ML-r²SCAN+U predicts that Tl<sub>2</sub>NiRh<sub>3</sub>F<sub>12</sub> (R-3m, no. 166) has a plasma frequency ω<sub>p</sub> of 0.80 eV.
ML-r²SCAN gives a neutral missing P atom (v<sub>P</sub>) in RbFe<sub>2</sub>P<sub>2</sub> (I4/mmm, no. 139) (P-rich conditions) a formation enthalpy of 3.29 eV.
ML-HSE predicts that Bi<sub>4</sub>ZnO<sub>9</sub> (P2/c, no. 13) has a predicted band gap E<sub>g</sub> of 2.30 eV.
ML-r²SCAN+rVV10 gives amorphous boron-hydrogen (71 at.% B and 29 at.% H, mass density 2.581 g cm⁻³) (remark: a learned potential made the glass) a Young's modulus of 437 GPa.
ML-r²SCAN+rVV10 gives LaNiIn (P6<sub>3</sub>/mmc, no. 194) a modulus of elasticity in shear of 19.1 GPa.
ML-r²SCAN predicts that YRu2Si2 (P2/c) has a plasma frequency ω<sub>p</sub> of 3.41 eV.
ML-r²SCAN predicts that a-Bi<sub>0.57</sub>Ta<sub>0.43</sub>O<sub>1.93</sub> (remark: a learned potential made the glass) has a zero-frequency dielectric constant of 26.3.
ML-r²SCANh predicts that AlVN<sub>2</sub> (Pnma, no. 62) has a ΔH<sub>f</sub> of -1.29 eV/atom.
ML-r²SCAN gives the ZrRu/aluminum arsenide (001) metal-semiconductor junction an interfacial energy of 0.93 J m-2.
ML-r²SCAN predicts that K6Th3Si4Ge2O21 (C2/c) has an ε<sub>s</sub> of 11.1.
ML-r²SCAN predicts that Ca<sub>4</sub>CoIr<sub>3</sub> (Pmmm, no. 47) has a bulk modulus B<sub>0</sub> of 74 GPa.
ML-DD-RSH-CAM gives interstitial S (S<sub>i</sub>) in CuAlS<sub>2</sub> (I-42d, no. 122) (remark: further charges may be stable) a (+1/0) CTL above the VBM of 0.75 eV.
ML-HSE predicts that Sr<sub>6</sub>HfO<sub>8</sub> (Fm-3m, no. 225) has a high-frequency dielectric constant ε<sub>∞</sub> of 3.19.
ML-r²SCAN predicts that FeTa<sub>2</sub>S<sub>5</sub> (Cmcm, no. 63) has a r2SCAN plasma frequency of 0.68 eV.
ML-r²SCAN gives Rh2Sn on AlSb(110) an interfacial energy of -0.04 J m-2.
ML-r²SCAN+rVV10 predicts that La3AgGeSe7 (P3) (remark: without LO-TO splitting) has a highest Γ-point phonon frequency of 299 cm-1.